rhombohedral CsMgScSe<sub>2</sub>S (R-3m, rhombohedral), temperature: 300 by ML-r2SCAN+rVV10 → average lattice thermal conductivity κ<sub>L</sub> at 300 K without isotope scattering (Boltzmann transport equation, r2SCAN) 3.3 W m-1 K-1
BaSn9TeS9 (R32) by ML-G0W0 with spin-orbit coupling → estimated band-gap energy 1.13 eV
tetragonal PtSi (I4/mmm, tetragonal), (101) surface by ML-r²SCAN → WF 5.00 eV
V solute in Ni at 500 K by ML-r²SCAN → grain-boundary segregation free energy ΔG<sub>seg</sub> -0.19 eV
tetragonal Ge<sub>3</sub>N<sub>4</sub> (I-42m, tetragonal) by ML-r²SCAN → m<sub>h</sub>* 1.51 m_e
monoclinic Pd<sub>7</sub>Ga<sub>16</sub>SeS<sub>32</sub> (C2/m, monoclinic) by ML-r2SCAN+rVV10 → estimated band-gap energy 0.68 eV
a-Si<sub>49</sub>S<sub>51</sub> (at.%) by ML-r2SCAN+rVV10 (remark: a learned potential made the glass) → Young's modulus of elasticity 29.9 GPa
N5CoO2Te (P4/mmm) by ML-r2SCAN+rVV10 → m<sub>h</sub>* 1.83 m_e